These calculated values have been blurred a little, so none is exact

[approximate HSE06] monoclinic ZrO2, F interstitial and the Si-on-Zr substitution on neighbouring sites (remark: the host may rearrange around Si_Zr–F_i(0); Si_Zr–F_i can rearrange into a lower defect): thermodynamic 0/-1 level above the valence band = 1.32 eV
[approximate HSE06] β-Ga2O3, Al substituting for Ga paired with a Ga_i interstitial: E(+3/+1) − E_VBM = 4.32 eV
[approximate HSE06] c-BN, nearest-neighbour configuration of a single C atom replacing N and O substituting for N: ε(+1/0) above the valence band maximum = 0.61 eV
[approximate HSE06] monoclinic HfO2 (P21/c), Sn on Hf's site next to Sr on Hf's site (remark: the host may rearrange around Sn_Hf–Sr_Hf(+1); a lower state of Sn_Hf–Sr_Hf(+1) may be missing; the host may rearrange around Sn_Hf–Sr_Hf(0)): transition level above valence band (+1/0) = 0.45 eV
[approximate HSE06] α-quartz SiO2 (P3221), nearest-neighbor pair of a potassium interstitial and a C_Si substitution: ε(+2/+1) referenced to the valence band edge = 0.18 eV
[approximate HSE06] HfZrO4 (Pc), Ga_Hf-Ta_Hf complex, an ordered alloy (remark: the host may rearrange around Ga_Hf–Ta_Hf(+2)): energy of the +2/+1 transition above the valence band top = 0.31 eV
[approximate HSE06] α-Al2O3, C on O's site next to Hf on Al's site: location of ε(+3/+2) above the valence band edge = 2.22 eV
[approximate HSE06] zinc-blende SiGe, Ge vacancy next to substitutional Sn on the Ge site, an ordered alloy (remark: Sn_Ge–v_Ge(0) can rearrange into a lower defect; Sn_Ge–v_Ge(-1) can rearrange into a lower defect): ε(0/-1) referenced to the valence band edge = 0.73 eV
[approximate HSE06] wurtzite GaN (P63mc), Al_Ga-B_Ga pair: +1/0 level relative to the VBM = -0.07 eV
[approximate HSE06] diamond cubic Si (Fd-3m), 1NN complex of the Fe_i defect with Sn at a site normally held by Si: +1/0 charge-state transition energy above the VBM = 0.62 eV